Surrogate-model predictions

ML-predicted HSE06 hybrid DFT run on monoclinic HfO2, Cu-W pair (Cu(i)–W(Hf)) finished: E_bind (> 0 is attractive) for neutral pair from neutral constituents = 0.96 eV
ML-estimated HSE06 hybrid DFT run on beta-Si3N4, Sc-Ge pair (Sc(Si)–Ge(Si)) finished: E_bind (> 0 is attractive) for E_F at the CBM = -0.68 eV